Approximate values from a learned model for materials that may not exist (not calculations):

formula	space group	method	Debye temperature [K]
AlIn7CoGe5	Pmmn, orthorhombic	ML-r2SCAN	233
Ta2MnFeK2Zn2	P-4m2	ML-r2SCAN	215
Ca2In2GeO7	P2_1, monoclinic	ML-r2SCAN	387
RbSn4	I4/mmm, tetragonal	ML-r2SCAN	161
Tl3Co(CO2)6	Fm-3, cubic	ML-r²SCAN+U	187
YMgIn7PtRh4	P3m1, trigonal	ML-r2SCAN	236
Ga5Zn4Al	P4/mmm, tetragonal	ML-r2SCAN	194
MgLaNi2Al4	P-6m2, hexagonal	ML-r2SCAN	421
La3P	Pnma	ML-r2SCAN	192
N2FeGe	P4/mmm, tetragonal	ML-r2SCAN	627
titanium trialuminide (TiAl3)	C2/m, monoclinic	ML-r2SCAN	663
LaPtZn2	Immm, orthorhombic	ML-r2SCAN	203